Estimates for ideal, clean interfaces

crystal & theory & remark & result \\
\hline
trigonal BaMg$_2$Sb$_2$(0001) on an orthorhombic ZnSiN$_2$(100) substrate & ML-r2SCAN+rVV10 & - & work of separation per unit area 1.44 J/m² \\
TiSi$_2$(111) [Fddd] on a TaN(10-11) [P-6m2] substrate & ML-r2SCAN+rVV10 & - & work of separation per unit area 3.38 J/m² \\
cubic TiRu(110) on a hexagonal NbN(10-10) substrate & ML-r2SCAN+rVV10 & - & work of separation per unit area 3.82 J/m² \\
α-Ta(100) on a tetragonal FeNi(101) substrate & ML-r2SCAN+rVV10 & - & work of separation per unit area 4.08 J/m² \\
hexagonal TaB$_2$(10-11) on a tetragonal AgGaS$_2$(101) substrate & ML-r2SCAN+rVV10 & this method failed a lab check: work of separation & work of separation per unit area 1.3 J/m² \\
AlB2-type ThNi$_2$(10-11) on a fcc Ac(111) substrate & ML-r2SCAN+rVV10 & - & work of separation per unit area 2.27 J/m² \\
Ni(001) on SrMoO4(112) (scheelite structure) & ML-r2SCAN+rVV10 & this method failed a lab check: a work of adhesion's change between two substrates & interface separation energy 1.11 J/m² \\
orthorhombic SrNbO$_3$(100) on a monoclinic Nb$_2$Se$_3$(10-1) substrate & ML-r2SCAN+rVV10 & - & work of separation per unit area 1.33 J/m² \\
P4/mmm CoPt(001) on Fm-3m NiSi2(111) & ML-r2SCAN+rVV10 & - & work of separation per unit area 3.87 J/m² \\
hexagonal NbB$_2$(0001) on an orthorhombic LaRh(111) substrate & ML-r2SCAN+rVV10 & - & work of separation per unit area 3.42 J/m² \\
tetragonal MoO$_2$(100) on an orthorhombic GeF$_2$(100) substrate & ML-r2SCAN+rVV10 & this method failed a lab check: work of separation & work of separation per unit area 0.43 J/m² \\
tetragonal ThOS(001) on a tetragonal NiF$_2$(110) substrate & ML-r2SCAN+rVV10 & - & work of separation per unit area 0.56 J/m² \\
monoclinic Pd$_5$B$_2$(100) on an orthorhombic Ta$_5$B$_6$(010) substrate & ML-r2SCAN+rVV10 & - & work of separation per unit area 4.19 J/m² \\
orthorhombic YGe(111) on a tetragonal Ta$_2$Se(001) substrate & ML-r2SCAN+rVV10 & - & work of separation per unit area 0.73 J/m² \\
Pm-3m HoTl(100) on R-3m CuGaO2(01-12) & ML-r2SCAN+rVV10 & this method failed a lab check: work of separation & work of separation per unit area 2.53 J/m² \\
Pt(001) on top of tungsten carbide-type TaN(10−10) & ML-r2SCAN+rVV10 & this method has passed no lab check, and failed one on pairs that react & interface separation energy 2.51 J/m² \\
rutile RuO$_2$(100) on a rhombohedral Ca$_2$AsI(0001) substrate & ML-r2SCAN+rVV10 & this method failed a lab check: work of separation & work of separation per unit area 0.6 J/m² \\
cubic CoSi(110) on a cubic Mg$_2$Ge(110) substrate & ML-r2SCAN+rVV10 & this method failed a lab check: work of separation & work of separation per unit area 2.16 J/m² \\
cubic ScN(100) on a γ-AgI(100) substrate & ML-r2SCAN+rVV10 & - & work of separation per unit area 0.6 J/m² \\
rhombohedral Bi(0001) on a cubic Fe$_4$N(111) substrate & ML-r2SCAN+rVV10 & - & work of separation per unit area 1.97 J/m² \\
cubic SrPd$_2$(100) on a tetragonal TiSb$_2$(101) substrate & ML-r2SCAN+rVV10 & - & work of separation per unit area 2.22 J/m² \\
tetragonal TiAl$_3$(001) on a WC-type ZrTe(11-20) substrate & ML-r2SCAN+rVV10 & - & work of separation per unit area 2.22 J/m² \\
cubic SrPd$_2$(111) on a hexagonal WSe$_2$(0001) substrate & ML-r2SCAN+rVV10 & this method failed a lab check: work of separation & work of separation per unit area 0.99 J/m² \\
orthorhombic BaPd(010) on a TiO$_2$(100) [P4$_2$/mnm] substrate & ML-r2SCAN+rVV10 & this method failed a lab check: work of separation & work of separation per unit area 1.22 J/m² \\